## amorphous B51La41Si8 oxynitride with 23% N
ML-r2SCAN+rVV10 results
remark: a learned potential made the glass
Young modulus: 72 GPa

## I4/mmm Ba2HfS4(001) on P213 RuSi(100)
ML-r2SCAN+rVV10 with HSE06 band edges results
valence band offset (Ba$_{2}$HfS$_{4}$ relative to RuSi): -1.50 eV

## D03 LaMg$_{3}$(100)/fluorite CaF$_{2}$(111)
ML-r2SCAN+rVV10 with HSE06 band edges results
remark: this method failed a lab check
electron barrier height: 1.81 eV

## amorphous Ta61Hf20Sb19 oxide
ML-r2SCAN with HSE06's shift results
remark: a learned potential made the glass; this method failed a lab check
estimated band gap energy by the Tauc method: 4.66 eV

## triclinic C10H8AgN2O10Ni4 [#2]
ML-r2SCAN+rVV10 results
ΔH$_{f}$: -0.66 eV per atom

## TmCuZn [Immm]
ML-r2SCAN results
plasma frequency: 5.03 eV

## Y$_{2}$CuFeO$_{5}$ [P31m, No. 157]
ML-r2SCAN+U results
modulus of rigidity (G): 43.1 GPa

## Al$_{x}$Ga$_{1-x}$As (x = 0.75)/In$_{0.4375}$Ga$_{0.5625}$As$_{0.6875}$P$_{0.3125}$ heterostructure, pseudomorphic on In$_{0.4375}$Al$_{0.5625}$P(001)
ML-HSE06 with spin–orbit coupling results
remark: this method failed a lab check
valence band offset (Al$_{0.75}$Ga$_{0.25}$As relative to In$_{0.4375}$Ga$_{0.5625}$As$_{0.6875}$P$_{0.3125}$): -0.42 eV

## SnNiO$_{3}$ [Ima2, No. 46]
ML-r2SCAN+rVV10 results
ΔH$_{f}$: -1.58 eV per atom

## NiZn(100) surface [P2$_{1}$3, No. 198]
ML-RPBE results
energy of adsorption of CO (GGA-RPBE): -1.60 eV

## SrAg$_{4}$As$_{2}$(001) surface [Pnma, No. 62]
ML-r2SCAN results
NH$_{3}$ adsorption energy (r2SCAN): -0.77 eV

## In$_{2}$NiS$_{3}$ [P$\bar{4}$, No. 81]
ML-r2SCAN+rVV10 results
bulk modulus K: 60 GPa